single-layer MoSSe (S side down) on an IrO₂ (110) electrode; ML-r²SCAN+rVV10; Wad (unrelaxed) 0.52 J m⁻²
Mn₂PtGa₃ in P6₃/mmc; ML-DFT (r2SCAN); bulk modulus 118 GPa
Ca₃SrF₈ in I4/mmm; ML-DFT (r2SCAN); predicted energy band gap 7.67 eV
Sr₆YIn₅Ag₃Rh₆ in R3̄m; ML-DFT (r2SCAN); bulk modulus 63 GPa
glassy Zr₁₉.₉Mg₁₉Sc₆.₃O₂₈N₂₆.₉; ML-r²SCAN+rVV10 (remark: a learned potential made the glass); E-modulus 136 GPa
c-BN (100) covered by XeF₄ (111̄); ML-r²SCAN+rVV10 (remark: this method failed a lab check); work per unit area to separate the interface into two free surfaces 3.82 J m⁻²
CsCdSb in P4/nmm, point defect Sb_Cd; ML-r²SCAN+rVV10 with HSE06 band edges (remark: further charges may be stable); donor level (+/0) above Ev 0.40 eV
BaTe₂ (112) covered by Bi₂Te₂S (0001); ML-r²SCAN+rVV10 (remark: this method failed a lab check); work per unit area to separate the interface into two free surfaces 0.34 J m⁻²
KMnP in P6₃/mmc; ML-r²SCAN+rVV10; formation energy per atom -0.61 eV atom⁻¹
Li3La2H2BrO4 in P-1, H vacancy; ML-r²SCAN with HSE06 band edges (remark: further charges may be stable); acceptor level (0/-) above Ev 1.98 eV
Cr in Im3̄m, isolated Co impurity; ML-DFT (r2SCAN); solution energy relative to the elemental solute 0.55 eV
Ca4ZnN2Cl4 in P21; ML-r²SCAN and r²SCAN+rVV10; high-frequency dielectric constant ε∞ 3.63